Machine-learning estimates, not calculations

| Compound | Method | Remark | Work of separation (WoS) [J m⁻²] |
|---|---|---|---|
| HfIr3(111) on a lithium fluoride (100) substrate | estimated r2SCAN+rVV10 | this method failed a lab check: work of separation | 0.7 |
| I4/mcm Mo5Ge3(110) on Pm-3m LaPb3(110) | estimated r2SCAN+rVV10 | - | 2.2 |